Machine-learning estimates, not calculations

{"formula": "monoclinic Ag2SiS3(001) with a hexagonal YSi2(10-10) overlayer", "xc": "ML-estimated r2SCAN+rVV10", "remark": "this method failed a lab check: work of separation", "work of separation [J/m²]": 0.64}
{"formula": "hexagonal Sr(10-10) with a TiSi2(010) [Cmcm] overlayer", "xc": "ML-estimated r2SCAN+rVV10", "work of separation [J/m²]": 2.13}
{"formula": "Ba(110)/X1 oxyorthosilicate-type La2SiO5(−101)", "xc": "ML-estimated r2SCAN+rVV10", "remark": "this method failed a lab check: a work of adhesion's change between two substrates", "work of separation [J/m²]": 0.7}
{"formula": "orthorhombic LaInO3(100) with a cubic Ca(110) overlayer", "xc": "ML-estimated r2SCAN+rVV10", "remark": "this method failed a lab check: work of separation", "work of separation [J/m²]": 2.23}
{"formula": "cubic Ti3InN(100) with a cubic Au(111) overlayer", "xc": "ML-estimated r2SCAN+rVV10", "work of separation [J/m²]": 2.86}
{"formula": "trigonal SnS2(0001) with a tetragonal MoO2(100) overlayer", "xc": "ML-estimated r2SCAN+rVV10", "remark": "this method failed a lab check: work of separation", "work of separation [J/m²]": 0.16}
{"formula": "Zr(0001)/ruthenium diboride-type OsB2(210)", "xc": "ML-estimated r2SCAN+rVV10", "remark": "this method has passed no lab check, and failed one on pairs that react", "work of separation [J/m²]": 4.73}
{"formula": "GaSe(0001) [P-6m2] with a hexagonal MoP(10-11) overlayer", "xc": "ML-estimated r2SCAN+rVV10", "remark": "this method failed a lab check: work of separation", "work of separation [J/m²]": 0.73}
{"formula": "trigonal PdTe2(0001) with a hexagonal La(0001) overlayer", "xc": "ML-estimated r2SCAN+rVV10", "work of separation [J/m²]": 2.42}
{"formula": "cubic Ba3SnO(110) with a trigonal SiTe2(01-11) overlayer", "xc": "ML-estimated r2SCAN+rVV10", "work of separation [J/m²]": 1.33}
{"formula": "Fd-3m SrPd2(100) on Cmcm YGe3(010)", "xc": "ML-estimated r2SCAN+rVV10", "work of separation [J/m²]": 2.91}
{"formula": "cubic LaMg(111) with an orthorhombic RuB2(100) overlayer", "xc": "ML-estimated r2SCAN+rVV10", "work of separation [J/m²]": 3.13}